Machine-learning estimates, not calculations

Crystal & Space group & Case & Theory & Remark & Result \\
\hline
α-quartz SiO2 & - & complex of a Be atom at an interstitial site and a F_i interstitial & estimated HSE06 & shallow levels aren't counted & +1/-1 thermodynamic level (from VBM) 6.21 eV \\
HfO2 & Pca21 & complex of one Te atom in place of a host O atom and Sn occupying one Hf site at nearest-neighbour separation & ML-predicted HSE06 & shallow levels aren't counted & transition level above valence band (0/-2) 4.65 eV \\
wurtzite AlN & P63mc & substitutional oxygen on the nitrogen sublattice paired with an yttrium atom occupying an aluminum site & ML-HSE06 & shallow levels aren't counted & (0/-1) level measured from the valence band maximum 4.95 eV \\
θ-Al2O3 & - & Cr interstitial beside a Cu_Al substitution & surrogate HSE06 & shallow levels aren't counted & transition level above valence band (+3/+2) 0.05 eV \\